Estimated by a model fitted to DFT

We ran estimated r2SCAN+rVV10 on the V-ended A15-structured V3Si(111)–Mg(0001) interface (remark: this method has passed no lab check, and failed one on pairs that react) and found that its W_sep is 2.3 J/m2. When the Zr5Ge3(10-10) [P6_3/mcm]/Zn(0001) [P6_3/mmc] interface is calculated with estimated r2SCAN+rVV10, the W_sep is 2.8 J/m2. We ran estimated r2SCAN+rVV10 on the TiO2(101) [I4_1/amd]/CaNb2O6(100) [Pbcn] interface and found that its W_sep is 0.8 J/m2. When the LaFeO3(100) [Pnma]/Li2S(110) [Fm-3m] interface is calculated with estimated r2SCAN+rVV10, the W_sep is 1.5 J/m2.